ML-r2SCAN with HSE06 band edges predicts that a Re-on-As substitution in MgAs$_{2}$ (space group I4$_{1}$22) (remark: further charges may be stable) has a transition level above valence band (0/-1) of 1.10 eV. ML-r2SCAN+rVV10 with HSE06 band edges gives Mg-site Li (Li_Mg) in Cu2 Mg1 S1 Si1 Te3 (space group Cm, #8) (remark: further charges may be stable) a transition level above valence band (0/-1) of 0.06 eV. ML-r2SCAN+rVV10 with HSE06 band edges predicts that a missing S atom in WSiS$_{4}$ (space group Cmm2) (remark: further charges may be stable) has a transition level above valence band (0/-1) of 1.37 eV. ML-r2SCAN with HSE06 band edges predicts that a H-on-O substitution in MgZn$_{2}$O$_{3}$ (space group Imm2) (remark: further charges may be stable) has a transition level above valence band (0/-1) of 3.39 eV. ML-hybrid DFT (HSE06) gives interstitial Al in Al$_{16}$ZnIn$_{3}$TeAs$_{19}$ (space group P2$_{1}$) (remark: further charges may be stable) a transition level above valence band (0/-1) of 2.03 eV. ML-r2SCAN+rVV10 with HSE06 band edges gives Mg vacancy in MgMnGa4Fe3As4S9 (space group C2/m) (remark: further charges may be stable) a transition level above valence band (0/-1) of 0.32 eV. ML-r2SCAN with HSE06 band edges gives a C-on-O substitution in ScV$_{2}$O$_{6}$ (space group C2/m) (remark: further charges may be stable) a transition level above valence band (0/-1) of 1.75 eV. ML-r2SCAN with HSE06 band edges gives C on O's site in InAsO4 (space group P3121) (remark: further charges may be stable) a transition level above valence band (0/-1) of 3.65 eV. ML-r2SCAN with HSE06 band edges predicts that Li vacancy in Li2AlH5 (space group Cmcm) (remark: further charges may be stable) has a transition level above valence band (0/-1) of 1.27 eV. ML-DD-RSH-CAM gives a missing P atom in CdInPS (space group R3m) (remark: further charges may be stable) a transition level above valence band (0/-1) of 1.49 eV. ML-hybrid DFT (HSE06) gives a Si-on-N substitution in Sr$_{5}$Mo$_{2}$N$_{7}$ (space group P$\bar{1}$) (remark: further charges may be stable) a transition level above valence band (0/-1) of 0.95 eV. ML-r2SCAN with HSE06 band edges predicts that a Ga-on-P substitution in LaP (space group P6$_{3}$mc) (remark: further charges may be stable) has a transition level above valence band (0/-1) of 0.78 eV. ML-r2SCAN with HSE06 band edges gives interstitial F in NaAsF$_{6}$ (space group R$\bar{3}$) (remark: further charges may be stable) a transition level above valence band (0/-1) of 3.99 eV. ML-hybrid DFT (HSE06) predicts that a missing As atom in AlSiSnTeAs$_{2}$ (space group P2$_{1}$/c) (remark: further charges may be stable) has a transition level above valence band (0/-1) of 0.42 eV. ML-r2SCAN with HSE06 band edges predicts that a N-on-Se substitution in Cu$_{2}$GaAlSe$_{4}$ (space group I$\bar{4}$2m) (remark: further charges may be stable) has a transition level above valence band (0/-1) of 0.32 eV. ML-r2SCAN with HSE06 band edges predicts that a Mn-on-Mg substitution in Mg$_{2}$C (space group Fm$\bar{3}$m) (remark: further charges may be stable) has a transition level above valence band (0/-1) of 1.35 eV. ML-r2SCAN+rVV10 with HSE06 band edges gives a S-on-W antisite defect in ordered Mo$_{0.5}$W$_{0.5}$S$_{2}$ (space group C2/c) (remark: further charges may be stable) a transition level above valence band (0/-1) of 0.75 eV. ML-r2SCAN with HSE06 band edges gives Li on Zn's site in Ba2ZnO3 (space group C2/c) (remark: further charges may be stable) a transition level above valence band (0/-1) of 0.75 eV. ML-DD-RSH-CAM gives As on S's site in Li3Ce2AgS6 (space group C2/m) (remark: further charges may be stable) a transition level above valence band (0/-1) of 0.97 eV. ML-DD-RSH-CAM predicts that a N-on-O substitution in YScO$_{2}$(O$_{2}$) (space group Cm) (remark: further charges may be stable) has a transition level above valence band (0/-1) of 3.70 eV. ML-hybrid DFT (HSE06) gives a Pd-on-Zn substitution in RbZn$_{2}$(HPO$_{4}$)(PO$_{4}$) (space group P$\bar{1}$) (remark: further charges may be stable) a transition level above valence band (0/-1) of 4.09 eV. ML-hybrid DFT (HSE06) gives a F-on-O substitution in CsCO$_{2}$N$_{4}$ (space group P$\bar{1}$) (remark: further charges may be stable) a transition level above valence band (0/-1) of 1.90 eV. ML-hybrid DFT (HSE06) predicts that a Ga-on-O substitution in CrHfTiO$_{7}$ (space group P$\bar{3}$) (remark: further charges may be stable) has a transition level above valence band (0/-1) of 3.14 eV. ML-r2SCAN+rVV10 with HSE06 band edges predicts that a Li-on-Mg substitution in BaMg$_{2}$As$_{2}$ (space group P$\bar{3}$m1) (remark: further charges may be stable) has a transition level above valence band (0/-1) of 0.08 eV.